{"formula": "PtZr3", "sg": "Pm-3n, cubic", "xc": "ML-r2SCAN", "interband imaginary permittivity ε″ at 2 eV": 27.8}
{"formula": "HfSiSc2", "sg": "Pnma", "xc": "ML-r2SCAN", "DOS(E_F) (with SOC) [per eV per atom]": 0.69}
{"formula": "NiGa2Sr", "sg": "Cmcm, orthorhombic", "xc": "ML-r2SCAN", "ρλ product along the best axis [×10⁻¹⁶ Ω m²]": 12.0}
{"formula": "C15 YPt2(110)/chalcopyrite MgGeP2(110)", "xc": "ML-r2SCAN+rVV10", "interface dipole (ID) [eV]": -0.49}
{"formula": "RhNiGe2", "sg": "Pmn2_1, orthorhombic", "xc": "ML-r2SCAN", "small-sphere absorption in water over the 400–700 nm range [μm²/μm³]": 11.9}
{"formula": "Rb3La3Mo2Cl19", "sg": "C2/c", "xc": "ML-r2SCAN+U+rVV10", "Young's modulus E [GPa]": 20.4}
{"formula": "In4AgTi5", "sg": "P4/mmm, tetragonal", "xc": "ML-r2SCAN", "ρλ product along the best axis [×10⁻¹⁶ Ω m²]": 14.9}
{"formula": "Os2Ga8AlCa", "sg": "C2/m, monoclinic", "xc": "ML-r2SCAN", "vibrational Helmholtz free energy at 600 K [meV/atom]": -164}
{"formula": "Na2In6GeMo9Au4", "sg": "P-6m2", "xc": "ML-r2SCAN", "longitudinal acoustic velocity [km s⁻¹]": 3.80}
{"formula": "Ni3Sr2O", "sg": "R-3m, rhombohedral", "xc": "ML-r2SCAN", "logarithmic volume derivative of the magnetic moment": 4.71}
{"formula": "Rh12Ca2Si7", "sg": "P-6, hexagonal", "xc": "ML-r2SCAN", "small-sphere absorption in water over the 700–1350 nm range [μm²/μm³]": 4.39}
{"formula": "chalcopyrite-type CuPN2(101)/β-Ba2TiO4(10-1)", "xc": "ML-r2SCAN+rVV10", "interface dipole (ID) [eV]": 1.79}
{"formula": "Zn4TaPd", "sg": "C2/m, monoclinic", "xc": "ML-r2SCAN+rVV10", "N(E_F) [per eV per atom]": 0.337}
{"formula": "Au2Zn3Ca8Sr12", "sg": "Pm, monoclinic", "xc": "ML-r2SCAN", "interband imaginary permittivity ε″ at 1.5 eV": 11.6}
{"formula": "SnMgLi2S4", "sg": "Pmn2_1, orthorhombic", "xc": "ML-r2SCAN", "m_h* along c [m_0]": 2.63}
{"formula": "Mo2PdZr", "sg": "F-43m, cubic", "xc": "ML-r2SCAN", "shear-wave speed c_s [km s⁻¹]": 2.59}
{"formula": "NiHoB3O7", "sg": "Aem2, orthorhombic", "xc": "ML-r2SCAN+U", "remark": "4f moments left out", "molecular-field ordering temperature [K]": 18.4}
{"formula": "Nb2O5 (010) surface", "sg": "Pmmn, orthorhombic", "case": "from the bulk band edges", "xc": "ML-HSE06", "EA [eV]": 4.71}
{"formula": "I3Sn6Ge", "sg": "C2/m, monoclinic", "xc": "ML-r2SCAN", "net magnetization [Bohr magnetons per atom]": 0.000}
{"formula": "ordered Ba3In0.6Ga0.4N3", "sg": "Cm, monoclinic", "case": "at a temperature of 300 K", "xc": "ML-r2SCAN", "phonon frequency at which cumulative κ_lat reaches 90% of the total [cm-1]": 141}
{"formula": "Pd10Zn5Mg12Ba6", "sg": "P-1, triclinic", "xc": "ML-r2SCAN", "unscreened Drude ħω_p [eV]": 3.09}
{"formula": "Au2SiPd", "sg": "Cm, monoclinic", "xc": "ML-r2SCAN", "unscreened Drude ħω_p [eV]": 4.68}
{"formula": "BeMgTe2", "sg": "Pmn2_1, orthorhombic", "xc": "ML-r2SCAN+rVV10", "ω_LO,max at Γ [cm-1]": 467}
{"formula": "CuGaCa16Si2B2", "sg": "C2/m, monoclinic", "xc": "ML-r2SCAN", "reflectivity at the dip [%]": 43.7}
{"formula": "Al7CoGd8O24", "sg": "P-1, triclinic", "xc": "ML-HSE06", "highest magnetic moment on any atom [Bohr magnetons]": 7.1}
{"formula": "Mg2Cu6Y", "sg": "P4/mmm, tetragonal", "xc": "ML-r2SCAN", "interband imaginary permittivity ε″ at 0.75 eV": 66}
{"formula": "Mn5Au5La2", "sg": "Pmmm, orthorhombic", "xc": "ML-r2SCAN", "product of electrical resistivity ρ and carrier mean free path λ [×10⁻¹⁶ Ω m²]": 21.9}
{"formula": "TlAlW2O8", "sg": "Pnma", "xc": "ML-r2SCAN+U shifted to the HSE06 gap", "Δn (long-wavelength limit)": 0.030}
{"formula": "ordered ZrSb0.5As0.5", "sg": "Pnma, orthorhombic", "xc": "ML-r2SCAN", "average phonon frequency ⟨ω⟩ [cm-1]": 160}
{"formula": "CuCrTeO6", "sg": "C2/c", "xc": "ML-r2SCAN+U", "shear-wave speed c_s [km s⁻¹]": 3.19}
{"formula": "Ga12Mn10Ba5Cs5O18", "sg": "I-4, tetragonal", "xc": "ML-r2SCAN", "Fermi-level spin polarization [%]": -3}
{"formula": "Ti18Cu2TePd3O6", "sg": "P-62m, hexagonal", "xc": "ML-r2SCAN", "mean atomic volume [Å³/atom]": 13.5}